Estimates for ideal, clean interfaces

With ML-estimated r²SCAN+rVV10, we obtain for Ba(110) on Ti-ended TiB2(0001) (aluminium diboride structure) (remark: this method has passed no lab check, and failed one on pairs that react) a work of separation W_sep of 2 J m⁻².

Calculations on cubic YSe(100) grown on B1 LiF(100) with ML-estimated r²SCAN+rVV10 (remark: this method failed a lab check: work of separation) yield a work of separation W_sep of 0.4 J m⁻².

With ML-estimated r²SCAN+rVV10, we obtain for α-GaF₃(101̄4) grown on cubic GaSb(110) a work of separation W_sep of 0.7 J m⁻².

With ML-estimated r²SCAN+rVV10, we obtain for orthorhombic Ta₅B₆(010) grown on cubic LiCl(100) (remark: this method failed a lab check: work of separation) a work of separation W_sep of 0.3 J m⁻².